La<sub>5</sub>Al<sub>5</sub>GaIr (space group Pm) by ML-DFT (r2SCAN) => log moment slope with log volume 2.39
As<sub>6</sub>VTe<sub>2</sub> (space group P-62m) by ML-r²SCAN+rVV10 => log moment slope with log volume 0.98
Co<sub>20</sub>Ge<sub>3</sub>B<sub>6</sub> (space group Fm-3m) by ML-DFT (r2SCAN) => log moment slope with log volume 1.43
MgMoInSe<sub>4</sub> (space group Imma) by ML-DFT (r2SCAN) => log moment slope with log volume 0.34
Sc<sub>6</sub>CuSb<sub>2</sub> (space group P-62m) by ML-DFT (r2SCAN) => log moment slope with log volume 0.28
Sc<sub>5</sub>InMo<sub>3</sub>Ir (space group I-4m2) by ML-DFT (r2SCAN) => log moment slope with log volume 4.21
Rb<sub>2</sub>Cu<sub>2</sub>TeS (space group Pmmn) by ML-DFT (r2SCAN) => log moment slope with log volume 0.00
AuSc<sub>7</sub>Mo<sub>12</sub>O<sub>48</sub> (space group P1) by ML-DFT (r2SCAN) => log moment slope with log volume -0.09
VCa (space group P63/mmc) by ML-DFT (r2SCAN) => log moment slope with log volume 1.19
ZrMn<sub>4</sub>Fe<sub>8</sub> (space group I4/mmm) by ML-DFT (r2SCAN) => log moment slope with log volume 0.97
ErV2CrGa5Rh2 (space group Pmm2) by ML-DFT (r2SCAN) (remark: 4f moments left out) => log moment slope with log volume 1.47
HfVGa (space group Imma) by ML-DFT (r2SCAN) => log moment slope with log volume 2.26
RuIn<sub>12</sub> (space group Im-3) by ML-DFT (r2SCAN) => log moment slope with log volume 4.60
Ta4CrIr (space group Cmmm) by ML-DFT (r2SCAN) => log moment slope with log volume 7.79
VCu7Ni16As8 (space group R-3m) by ML-DFT (r2SCAN) => log moment slope with log volume 1.87
Ta<sub>3</sub>Mn<sub>3</sub>Al<sub>2</sub>Cr<sub>12</sub>S (space group P4/mbm) by ML-DFT (r2SCAN) => log moment slope with log volume 2.29
Y<sub>4</sub>Sc<sub>2</sub>Fe<sub>6</sub>Si<sub>3</sub>Ge<sub>6</sub> (space group C2/m) by ML-DFT (r2SCAN) => log moment slope with log volume 1.29
Cr<sub>2</sub>ZrSbO<sub>8</sub> (space group Cmmm) by ML-r²SCAN+U => log moment slope with log volume 0.52
Ca2CrNbO6 (space group I4/m) by ML-r²SCAN+U => log moment slope with log volume 0.18
Ho3CoPt4Rh2 (space group P21/m) by ML-DFT (r2SCAN) (remark: 4f moments left out) => log moment slope with log volume 0.64
CoY4 (space group F-43m) by ML-DFT (r2SCAN) => log moment slope with log volume 2.81
V<sub>2</sub>Pd<sub>4</sub>Pt<sub>3</sub> (space group C2/m) by ML-DFT (r2SCAN) => log moment slope with log volume 3.63
MnTiO<sub>4</sub> (space group I4<sub>1</sub>md) by ML-r²SCAN+U => log moment slope with log volume 0.55
HfZr<sub>8</sub>Al<sub>4</sub>CoAgIr<sub>2</sub> (space group Amm2) by ML-DFT (r2SCAN) => log moment slope with log volume 3.70
LaSc<sub>3</sub>Co<sub>8</sub>Ge<sub>3</sub>Pt<sub>3</sub> (space group P2<sub>1</sub>) by ML-DFT (r2SCAN) => log moment slope with log volume 1.21
MnCo3P4 (space group Pm) by ML-DFT (r2SCAN) => log moment slope with log volume 4.28
Sc3Mn2AuGe3 (space group Amm2) by ML-DFT (r2SCAN) => log moment slope with log volume 0.73
RuPd<sub>2</sub>Sb<sub>5</sub> (space group I4/mmm) by ML-DFT (r2SCAN) => log moment slope with log volume 4.66
Sc<sub>2</sub>MnRu (space group P4/mmm) by ML-DFT (r2SCAN) => log moment slope with log volume 0.67
Hg<sub>2</sub>Ni<sub>3</sub> (space group P4/nmm) by ML-DFT (r2SCAN) => log moment slope with log volume 1.14
Co<sub>12</sub>Cu<sub>10</sub>SiNi<sub>7</sub> (space group C2/m) by ML-DFT (r2SCAN) => log moment slope with log volume 0.61